ML estimates for real and hypothetical materials (not simulated directly)

## Au₂Pd₃F₂ (R3m, rhombohedral)
ML-r²SCAN results
plasma frequency: 3.3 eV

## ScFeSi2 (Pnma)
ML-r²SCAN results
plasma frequency: 2.0 eV

## SrZrRh (P4/nmm, tetragonal)
ML-r²SCAN results
plasma frequency: 3.0 eV

## Sr₁₆V₅Ag₂₄Rh₃₅ (Imm2, orthorhombic)
ML-r²SCAN results
plasma frequency: 2.3 eV

## Sc₂VRu₃ (Cmmm, orthorhombic)
ML-r²SCAN results
plasma frequency: 4.9 eV

## Sc₃N₂H₃ (R3̄m, rhombohedral)
ML-r²SCAN results
plasma frequency: 2.0 eV

## Zr₄Pt₃Cu (Pmm2, orthorhombic)
ML-r²SCAN results
plasma frequency: 3.3 eV

## YScIr2Ga4 (Amm2)
ML-r²SCAN results
plasma frequency: 4.4 eV

## SrPd₂Ag₂Al (Cmmm, orthorhombic)
ML-r²SCAN results
plasma frequency: 5.4 eV

## NdNi12B6 (Cmc21)
ML-r²SCAN results
plasma frequency: 2.4 eV

## Y₂CoAgZn₄ (Amm2, orthorhombic)
ML-r²SCAN results
plasma frequency: 2.9 eV

## KHf₂Ta₆C₄Se₈ (P3̄m1, trigonal)
ML-r²SCAN results
plasma frequency: 3.1 eV

## BCr₂O₆ (P3̄1m, trigonal)
ML-r²SCAN, from the Fermi surface results
mean plasma frequency: 1.7 eV

## SrSc2In9 (P4/mmm)
ML-r²SCAN results
plasma frequency: 5.4 eV

## Nb₄SiC₂ (Cmcm, orthorhombic)
ML-r²SCAN results
plasma frequency: 3.1 eV

## Sr₂PdZn (R3m, rhombohedral)
ML-r²SCAN+rVV10 results
plasma frequency: 4.0 eV

## SrPdGa₄ (Pmma, orthorhombic)
ML-r²SCAN results
plasma frequency: 4.2 eV

## Y₄Fe₄Ir₃W (Pmmm, orthorhombic)
ML-r²SCAN results
plasma frequency: 2.2 eV

## Ru₂IrCu₂ (C2/m, monoclinic)
ML-r²SCAN results
plasma frequency: 4.4 eV

## Al4Ru2C (R-3m)
ML-r²SCAN results
plasma frequency: 3.8 eV

## VCr₂Pd₉ (P4/mmm, tetragonal)
ML-r²SCAN results
plasma frequency: 3.3 eV

## LaIr (P6₃/mmc, hexagonal)
ML-r²SCAN results
plasma frequency: 3.3 eV

## Sr₂SbAs₃PdPt₃ (P4/nmm, tetragonal)
ML-r²SCAN results
plasma frequency: 4.1 eV

## Sc₄Si (Imma, orthorhombic)
ML-r²SCAN results
plasma frequency: 1.8 eV

## La₃Rh₇P₄ (C2/m, monoclinic)
ML-r²SCAN, from the Fermi surface results
mean plasma frequency: 2.4 eV

## Ho₄In₃Ni₂Ge₈As₃ (Pm, monoclinic)
ML-r²SCAN results
plasma frequency: 2.9 eV

## Zr₆CoAu₂ (P6̄2m, hexagonal)
ML-r²SCAN results
plasma frequency: 3.1 eV

## LaZn₂ (Cmmm, orthorhombic)
ML-r²SCAN results
plasma frequency: 3.7 eV

## Ca3Bi3PdRh7O22 (P-3m1)
ML-r²SCAN results
plasma frequency: 0.9 eV

## LaCu₄Sn₆ (P6̄m2, hexagonal)
ML-r²SCAN results
plasma frequency: 4.6 eV

## Sc₅Pd₃ (P6₃/mcm, hexagonal)
ML-r²SCAN results
plasma frequency: 2.3 eV

## AgCu₂Si₂ (I4/mmm, tetragonal)
ML-r²SCAN results
plasma frequency: 6.1 eV